Machine-learning estimates, not calculations

We ran ML-predicted r2SCAN+rVV10 on MoGe$_2$(101)/MgTe$_2$O$_5$(001) (remark: this method failed a lab check: work of separation) and found that its work of separation is 0.98 J/m².